Machine-learning estimates, not calculations

surrogate r2SCAN+rVV10 run on I4mm BaSrTi2O6(100) [perovskite (110)] on P-4m2 AlInP2(100) [zincblende (110)] finished: work of separation = 1.69 J/m²
surrogate r2SCAN+rVV10 run on Im-3m Nb(111) on Im-3m W(110) finished: work of separation = 5.08 J/m²
surrogate r2SCAN+rVV10 run on F-43m InP(110) on a R-3m KTbS₂(0001) substrate finished: work of separation = 0.23 J/m²
surrogate r2SCAN+rVV10 run on P-3m1 Ti2O(0001) on Fd-3m ZnFe2O4(111) (remark: this method failed a lab check: work of separation) finished: work of separation = 3.99 J/m²
surrogate r2SCAN+rVV10 run on Fm-3m Au(110) on a R-3 Mo₃Te₄(10-11) substrate finished: work of separation = 1.21 J/m²
surrogate r2SCAN+rVV10 run on P6₃/mmc NbSe₂(0001) on a P4/nmm LaOBr(001) substrate (remark: this method failed a lab check: work of separation) finished: work of separation = 0.22 J/m²
surrogate r2SCAN+rVV10 run on F-43m CdSe(110) on a Fm-3m NaBr(100) substrate finished: work of separation = 0.3 J/m²
surrogate r2SCAN+rVV10 run on Cmcm Pd₃S(001) on a Fm-3m CoSi₂(111) substrate finished: work of separation = 2.9 J/m²
surrogate r2SCAN+rVV10 run on Ir(001) on NaF(110) (rock salt structure) (remark: this method failed a lab check: a work of adhesion's change between two substrates) finished: work of separation = 0.72 J/m²
surrogate r2SCAN+rVV10 run on Pm-3m MgAu(100) on a Pna2₁ MgSiN₂(100) substrate (remark: this method failed a lab check: work of separation) finished: work of separation = 1.79 J/m²
surrogate r2SCAN+rVV10 run on I4₁/amd CaCrO₄(110) on a P2₁/c Ca₃WO₆(001) substrate finished: work of separation = 0.84 J/m²
surrogate r2SCAN+rVV10 run on Au(111)/AlN(11−20) interface (remark: this method failed its lab check) finished: work of separation = 1.34 J/m²